Machine-learning estimates, not calculations

crystal, system, functional, Eb for (La_Hf–Na_Hf)^{+1} from La_Hf^{0} + Na_Hf^{+1} (> 0 is attractive) [eV]
ferroelectric orthorhombic hafnium(IV) oxide, pair made of La on the Hf site and Na on the Hf site, ML-estimated HSE06 hybrid DFT, 0.77